{"formula": "lithium zinc zirconium fluoride Li2ZnZrF8", "sg": "I-4, tetragonal", "xc": "ML-r2SCAN shifted to the HSE06 gap", "Abbe number": 88}
{"formula": "potassium europium iodide KEuI3", "sg": "Cmcm, orthorhombic", "xc": "ML-r2SCAN+rVV10 shifted to the HSE06 gap", "Abbe number": 22.6}
{"formula": "C12H14Se2O7S", "sg": "P-1, triclinic", "xc": "ML-r2SCAN+rVV10 shifted to the HSE06 gap", "Abbe number": 15.7}
{"formula": "RbU(AsO4)2", "sg": "P-3m1", "xc": "ML-r2SCAN+U shifted to the HSE06 gap", "Abbe number": 31.6}
{"formula": "ClO2RbSe", "sg": "P21/m, monoclinic", "xc": "ML-r2SCAN+rVV10 shifted to the HSE06 gap", "Abbe number": 10.2}
{"formula": "C20H22MnN12O4", "sg": "P-1, triclinic", "xc": "ML-r2SCAN+rVV10 shifted to the HSE06 gap", "Abbe number": 31.9}
{"formula": "cesium potassium neptunium telluride CsKNpTe4", "sg": "Cmcm, orthorhombic", "xc": "ML-r2SCAN shifted to the HSE06 gap", "Abbe number": 7.9}
{"formula": "cesium barium fluoride CsBaF3", "sg": "Pm-3m, cubic", "xc": "ML-r2SCAN shifted to the HSE06 gap", "Abbe number": 81}
{"formula": "cesium mercury indium fluoride CsHgInF6", "sg": "P-31c, trigonal", "xc": "ML-r2SCAN shifted to the HSE06 gap", "Abbe number": 57.8}
{"formula": "F2MnP2S6", "sg": "P-3m1, trigonal", "xc": "ML-r2SCAN+rVV10 shifted to the HSE06 gap", "Abbe number": 9.7}
{"formula": "K2Rb2NpUBr4F8", "sg": "P-4m2", "xc": "ML-r2SCAN+U shifted to the HSE06 gap", "Abbe number": 42.3}
{"formula": "strontium calcium vanadium oxide SrCa2V2O8", "sg": "Cmmm, orthorhombic", "xc": "ML-r2SCAN shifted to the HSE06 gap", "Abbe number": 31.1}
{"formula": "C13H14F2Y", "sg": "C2/c, monoclinic", "xc": "ML-r2SCAN+rVV10 shifted to the HSE06 gap", "Abbe number": 20.6}
{"formula": "CsN2O6Tl", "sg": "C222, orthorhombic", "xc": "ML-r2SCAN shifted to the HSE06 gap", "Abbe number": 30.7}
{"formula": "barium cadmium magnesium sulfide BaCdMg2S4", "sg": "Imma, orthorhombic", "xc": "ML-r2SCAN+rVV10 shifted to the HSE06 gap", "Abbe number": 16.5}
{"formula": "BaMg3Sn4O12", "sg": "Pm", "xc": "ML-r2SCAN shifted to the HSE06 gap", "Abbe number": 35.6}
{"formula": "rubidium silver niobium sulfide Rb2AgNbS4", "sg": "Fddd, orthorhombic", "xc": "ML-r2SCAN+rVV10 shifted to the HSE06 gap", "Abbe number": 10.9}
{"formula": "CsZnH3", "sg": "C2/m", "xc": "ML-r2SCAN shifted to the HSE06 gap", "Abbe number": 24.6}
{"formula": "Cl3LiMn3O4Si", "sg": "P42/m, tetragonal", "xc": "ML-r2SCAN shifted to the HSE06 gap", "Abbe number": 43.3}
{"formula": "BeAlGeN3", "sg": "Cc", "xc": "ML-r2SCAN shifted to the HSE06 gap", "Abbe number": 43.8}
{"formula": "C11H16BrClNOPt", "sg": "P-1, triclinic", "xc": "ML-r2SCAN+rVV10 shifted to the HSE06 gap", "Abbe number": 22.6}
{"formula": "scandium iron molybdenum oxide ScFeMoO6", "sg": "P-31c, trigonal", "xc": "ML-r2SCAN+U shifted to the HSE06 gap", "Abbe number": 10.3}
{"formula": "barium strontium magnesium fluoride Ba3SrMg4F16", "sg": "Cm, monoclinic", "xc": "ML-r2SCAN shifted to the HSE06 gap", "Abbe number": 105}
{"formula": "CsClO4", "sg": "P4/ncc", "xc": "ML-r2SCAN shifted to the HSE06 gap", "Abbe number": 76}
{"formula": "La3AuO6", "sg": "P2/m", "xc": "ML-r2SCAN shifted to the HSE06 gap", "Abbe number": 25.8}
{"formula": "La2MgPdO6", "sg": "P21/c", "xc": "ML-r2SCAN+rVV10 shifted to the HSE06 gap", "Abbe number": 17.9}
{"formula": "As4BrFrO6", "sg": "P6/mmm, hexagonal", "xc": "ML-r2SCAN+rVV10 shifted to the HSE06 gap", "Abbe number": 25.9}
{"formula": "C2H16Ge4S18P2U2", "sg": "P-1, triclinic", "xc": "ML-r2SCAN+rVV10 shifted to the HSE06 gap", "Abbe number": 16.2}
{"formula": "copper zinc tungsten oxide Cu5Zn4W3O18", "sg": "C2/c, monoclinic", "xc": "ML-r2SCAN shifted to the HSE06 gap", "Abbe number": 18.9}
{"formula": "barium lanthanum protactinium oxide Ba2LaPaO6", "sg": "P21/c, monoclinic", "xc": "ML-r2SCAN shifted to the HSE06 gap", "Abbe number": 43.7}
{"formula": "C9H8ClCoN3O3", "sg": "Cc, monoclinic", "xc": "ML-r2SCAN+rVV10 shifted to the HSE06 gap", "Abbe number": 24.2}
{"formula": "C15H11NO2V", "sg": "P-1", "xc": "ML-r2SCAN+rVV10 shifted to the HSE06 gap", "Abbe number": 12.9}